ML estimates for materials that may not exist (not first-principles results).

formula	space group	system	method	remark	result
Ti3TaW8	F222	-	ML-r2SCAN	-	incompressibility 251 GPa
amorphous Zn0.8Sm0.2O1.1 on GaN	-	-	ML-r2SCAN with hybrid band edges	a learned potential made the glass; this method failed a lab check; 4f levels left out	conduction-edge offset (insulator relative to the semiconductor) -0.3 eV
amorphous Ga11Se82S7	-	-	ML-r2SCAN	a learned potential made the glass	static k value 9
Pmn21 TaIrTe4(001) on Pmc21 AlInN2(100) [wurtzite (11-20)]	-	-	ML-r2SCAN+rVV10	this method failed a lab check	work of interfacial separation 0.5 J m-2
a-Hf₀.₂₉Zr₀.₂₄La₀.₂₄Al₀.₂₃Ox	-	-	ML-r2SCAN+rVV10	a learned potential made the glass	Young modulus 121 GPa
PtSeS	No. 19	(0 0 1) facet	ML-r2SCAN+rVV10	-	valence band maximum below the vacuum level 5.6 eV
MoPd on amorphous HfSiO4	-	-	ML-r2SCAN	a learned potential made the glass	work of adhesion Wad for rigid separation 0.9 J m-2
Ca6Al7O16F	I-42d	-	ML-r2SCAN	-	conduction-band effective mass 0.5 m0
Y4Al5Zn5NiPt	Cmcm	-	ML-r2SCAN	-	E_f -0.6 eV atom⁻¹
PbFCl-type CaHBr	-	neutral missing Br atom (V(Br)), Br-rich growth conditions	ML-r2SCAN	-	defect formation enthalpy ΔHf 4.2 eV
Pnnm RuSb2(010) on P63/mmc MoSe2(0001), fit 2	-	-	ML-r2SCAN+rVV10	this method failed a lab check	work of interfacial separation 0.3 J m-2
Cs4HF3	Pm-3m	-	ML-r2SCAN+D4	-	E_f -2.2 eV atom⁻¹
SrCa₅O₆	No. 12	La on the O site (La(O)), at the chemical potential limit most favorable to the defect	ML-r2SCAN with HSE06 band edges	further charges may be stable	formation energy with the Fermi level at midgap 3.7 eV
LaNi₃Zn₂	No. 191	-	ML-r2SCAN	-	incompressibility 124 GPa
a-Al₀.₇Mg₀.₂Si₀.₁Ox	-	-	an ML model of a learned potential	-	density ρ 2.8 g cm⁻³
Ba₃MoN₃	No. 176	(12-31) facet	ML-r2SCAN+rVV10	-	vacuum work function 2.2 eV
RbGd₂F₇	No. 15	-	ML-r2SCAN	-	incompressibility 70 GPa
C₁₆H₁₀ClPO₂	No. 2	-	ML-HSE06	-	predicted band gap Eg 3.9 eV
GeSb₂Se₅	No. 137	-	ML-HSE06+D3	-	predicted band gap Eg 0.6 eV
Ba₈Mn₈InGa₇F₅₆	No. 122	-	ML-r2SCAN+U+rVV10	-	E_f -3.4 eV atom⁻¹
BaO₂·8H₂O	No. 13	(0 1 0) facet	ML-r2SCAN	-	surface energy 0.3 J m-2
Sc9Ga6Ag4	I4/mmm	(103) surface	ML-r2SCAN	-	vacuum work function 3.6 eV
Ti₃N	No. 67	(0 0 1) facet	ML-r2SCAN	-	vacuum work function 4.1 eV
orthorhombic Ni₃B(010) on top of ilmenite-type CaSnO₃(01-12)	-	-	ML-r2SCAN+rVV10 with HSE06 band edges	this method failed a lab check	barrier height ΦBn 1.3 eV